Estimates from a network trained on simulations for known or invented materials (not calculations)

Calculations on Cu2AuZn5 in Fmmm with ML-DFT-r2SCAN yield a predicted electronic band gap of 0.00 eV.
With ML-DFT-r2SCAN, we obtain for ErZn12 on N-terminated diamond(001) an interfacial energy σ of 2.75 J m-2.
Calculations on Cr2BiWF13 in Cm with ML-r2SCAN+U yield a ΔH_f of -2.79 eV per atom.
With ML-DFT-r2SCAN, we obtain for LaWO4I in C2/m a CBM effective mass of 1.94 m_0.
With ML-DFT-r2SCAN, we obtain for the MgBe4 (100) surface in Pnma an E_vac − E_F of 3.82 eV.
With ML-DFT-r2SCAN, we obtain for Li13P4N10Cl3 in Fm-3m a m_h of 2.30 m_0.
Calculations on GaAs0.1875P0.8125/Hg0.0625Cd0.9375S0.8125Se0.0625Te0.125 on Sn(001) with ML-HSE06 with spin–orbit coupling (remark: this method failed a lab check) yield a band offset VBM(GaAs0.1875P0.8125) − VBM(Hg0.0625Cd0.9375S0.8125Se0.0625Te0.125) of 0.84 eV.
Calculations on Ni2CoAl2Ge in P4/mmm with ML-DFT-r2SCAN yield a G of 72 GPa.